Approximate values from a learned model for known or invented materials (not calculations)

Sc2NiIr (space group P4/mmm), (113) surface / ML-r2SCAN / F adsorption energy (r2SCAN) -2.65 eV
Ta4Ge (space group P1) / ML-r2SCAN / Drude plasma energy ħΩ_p 1.86 eV
Ru6GaAl5 (space group Cmmm) / ML-r2SCAN / G-modulus 118 GPa
CuHgFeS3 (space group C2) / ML-r2SCAN / predicted band gap 0.43 eV
W-N-B glass (22 at.% N and 14 at.% B, balance W) / ML-r2SCAN (remark: a learned potential made the glass) / ΔE_form 0.07 eV atom⁻¹
InAs0.75P0.25/In0.4375Al0.5625As0.375P0.625 heterojunction (substrate: In0.25Al0.75As(001)) / ML-HSE06 + SOC (remark: this method failed a lab check) / electron barrier from InAs0.75P0.25 into In0.4375Al0.5625As0.375P0.625 0.76 eV
silicon magnesium oxide glass (Si0.67Mg0.33O1.67) / ML-r2SCAN+rVV10 (remark: a learned potential made the glass) / Young's modulus of elasticity 80 GPa
Al0.1875Ga0.8125Sb/In0.3125Ga0.6875As0.5Sb0.5 heterojunction (substrate: In0.75Al0.25As(001)) / ML-HSE06 + SOC (remark: this method failed a lab check) / electron barrier from Al0.1875Ga0.8125Sb into In0.3125Ga0.6875As0.5Sb0.5 -0.67 eV
NbGeO2F5 (space group Pbcn) / ML-r2SCAN+rVV10 / formation energy per atom -2.87 eV atom⁻¹
In2GeS4 (space group C2/m) / ML-HSE06 / predicted band gap 1.04 eV
FeSi(110) (P213)/RuGa2(111) (Fddd) heterojunction / ML-r2SCAN+rVV10 with HSE06 band edges / hole barrier from FeSi into RuGa2 -0.79 eV
BaZrO3(110) (Pm-3m)/Dy2O3(110) (Ia-3) heterojunction / ML-r2SCAN+rVV10 with HSE06 band edges (remark: 4f levels left out) / hole barrier from BaZrO3 into Dy2O3 -0.06 eV